Machine-learning estimates, not calculations

the rhombohedral Y₂C(0001)/bct In(101) interface was studied in ML-estimated r2SCAN+rVV10, where its work of separation equals 2.2 J/m². the cubic Pd₃Sn(111)/hexagonal YCu₅(0001) interface was studied in ML-estimated r2SCAN+rVV10, where its work of separation equals 3.5 J/m². Within ML-estimated r2SCAN+rVV10, the hexagonal Co(0001)/orthorhombic YCuS₂(001) interface (remark: this method failed a lab check: work of separation) is found to have a work of separation of 1.5 J/m². the trigonal BaMg₂As₂(0001)/cubic GaP(111)B interface was studied in ML-estimated r2SCAN+rVV10, where its work of separation equals 1.4 J/m². the monoclinic Sr₂Ru₃O₁₀(100)/hexagonal CuS(0001) interface was studied in ML-estimated r2SCAN+rVV10, where its work of separation equals 1 J/m². the tetragonal Ta₂Se(001)/orthorhombic Nb₂C(100) interface was studied in ML-estimated r2SCAN+rVV10, where its work of separation equals 1.8 J/m². Within ML-estimated r2SCAN+rVV10, the B3 BeTe(110)/tetragonal Cu₂CdGeSe₄(001) interface is found to have a work of separation of 0.3 J/m². the trigonal TiSe₂(0001)/3R-CuCrO₂(11̄02) interface was studied in ML-estimated r2SCAN+rVV10 (remark: this method failed a lab check: work of separation), where its work of separation equals 0.6 J/m². Within ML-estimated r2SCAN+rVV10, Pn-3m SiC2N4(110) on F-43m AlP(110) is found to have a work of separation of 0.5 J/m². the body-centered cubic W(111)/bct In(001) interface was studied in ML-estimated r2SCAN+rVV10, where its work of separation equals 2.9 J/m². Within ML-estimated r2SCAN+rVV10, the face-centered cubic Pb(111)/orthorhombic Pd₇Se₄(010) interface is found to have a work of separation of 1.9 J/m². the cubic RuGe(100)/cubic Ca₃SnO(100) interface was studied in ML-estimated r2SCAN+rVV10, where its work of separation equals 1.5 J/m².